Calculated results with some random noise added

{"compound": "cubic BN", "system": "-2 state of vacancy-mediated Zr_B (V_B partner)", "method": "approximate r2SCAN", "migration barrier (in all three dimensions) [eV]": 5.33}
{"compound": "alpha-Al2O3", "space_group": "R-3c", "system": "F on O's site next to a vacancy of Al", "method": "approximate HSE06", "position of the 0/-1 level above the VBM [eV]": 1.51}
{"compound": "MgO", "space_group": "Fm-3m", "system": "substitutional B on the Mg sublattice paired with Ga on the Mg site", "method": "approximate HSE06", "remark": "B_Mg–Ga_Mg(-2) has rearranged away from the named sites; B_Mg–Ga_Mg(-3) has rearranged away from the named sites; the host may rearrange around B_Mg–Ga_Mg(-3); some electrons of B_Mg–Ga_Mg(-3) may be the host's own", "transition level above valence band (-2/-3) [eV]": 6.5}
{"compound": "zinc-blende AlAs", "system": "Sb on interstitial sites, q = -1", "method": "approximate r2SCAN", "remark": "In r2SCAN a form with the displaced host atom further from the guest, or the host further rearranged, lies up to 0.6 eV below the lowest compact form", "migration barrier (in all three dimensions) [eV]": 1.18}
{"compound": "cuprite Cu2O", "system": "first-neighbour pair formed by the Na_Cu substitutional defect and Cl substituting for O", "method": "approximate HSE06", "remark": "Cl_O–Na_Cu(-1) has rearranged away from the named sites; the host may rearrange around Cl_O(-1)", "pair binding energy at total charge -1 [eV]": 0.16}
{"compound": "LaAlO3", "system": "diffusing Ta interstitials carrying total charge +2, rhombohedral, unpaired electrons: 1", "method": "approximate HSE06", "energy barrier for diffusion (excluding formation) (in all three dimensions) [eV]": 1.73}
{"compound": "InGaZnO4", "space_group": "P2/m", "system": "1NN complex of a single Li atom replacing Zn with an empty O lattice site, an ordered alloy", "method": "approximate HSE06", "energy gain upon Li_Zn(-1) + v_O(+2) → Li_Zn–v_O(+1) [eV]": 0.61}
{"compound": "orthorhombic Si2N2O", "system": "B interstitial [+3]", "method": "approximate r2SCAN", "activation energy for migration (along [0 0 1]) [eV]": 1.54}
{"compound": "ZrO2", "space_group": "P21/c", "system": "S_O bound to a nearest-neighbour O vacancy with charge +2, monoclinic", "method": "approximate r2SCAN", "rate-limiting migration barrier (within the (1 0 0) plane) [eV]": 2.26}
{"compound": "Hf0.5Zr0.5O2 in hafnia's polar orthorhombic form, with Hf and Zr in alternate (001) planes", "system": "Sc_Hf-H_i pair", "method": "approximate HSE06", "binding energy (positive if they attract) (Sc_Hf(-1) + H_i(+1) → Sc_Hf–H_i(0)) [eV]": 0.39}
{"compound": "GaAs", "space_group": "F-43m", "system": "vacancy-assisted Y on Ga sites (with V_Ga) carrying total charge -3, zinc-blende", "method": "approximate HSE06", "long-range migration barrier (in all three dimensions) [eV]": 2.12}
{"compound": "β-Si3N4", "system": "nearest-neighbour pair of a single C atom replacing N and Mg on the Si sublattice", "method": "approximate HSE06", "remark": "C_N–Mg_Si(+3) can rearrange into a lower defect; C_N–Mg_Si can rearrange into a lower defect", "binding energy (positive if they attract) (Fermi level at the valence band's top) [eV]": 1.51}